Surrogate-model predictions

Q: What does ML-r²SCAN+rVV10 give for Os(0001) deposited on rock salt-structured LiF(110) (remark: this method failed a lab check: a work of adhesion's change between two substrates)?
A: The reversible work per unit area to separate the interface into two free surfaces is 0.7 J/m^2.